# A fitted model's guesses for materials that may not exist (not simulated directly)

GeS in #58, Ge-site Bi by an ML model of the study of a defect (r2SCAN, against HSE06's band edges) (remark: further charges may be stable) => defect formation energy E_f (EF at midgap, most favorable chemical potentials) 0.81 eV
SrPbTi2S6 in P21/m, Ti vacancy, in the growth that favours it most by ML-r2SCAN with HSE06 band edges (remark: further charges may be stable) => midgap formation energy 1.23 eV
AlGaSb2 in #160, Ga-site Fe, in the growth that favours it most by ML-r2SCAN+rVV10 with HSE06 band edges (remark: further charges may be stable) => midgap formation energy 1.29 eV
Mg2NiO8Ta2 in #12, Ni-site Pt, in the growth that favours it most by ML-r2SCAN with HSE06 band edges (remark: further charges may be stable) => midgap formation energy 1.43 eV